ML estimates (not first-principles results)

ML-r2SCAN run on Sr3La3N5 (C2/c, monoclinic) finished: mean lattice thermal conductivity with one isotope of each element at 300 K by the Boltzmann equation in r2SCAN = 1.8 W/(m K)
ML-r2SCAN run on Mg3Y3In2 (Amm2, orthorhombic) finished: formation energy = -0.3 eV/atom
ML-r²SCAN+rVV10 run on RuSbTe (P21/c), (11-1) surface finished: surface energy = 1.3 J/m2
ML-r2SCAN run on (111)-oriented Eu2BiAgO6 surface (P2_1/c, monoclinic) finished: work function = 5.6 eV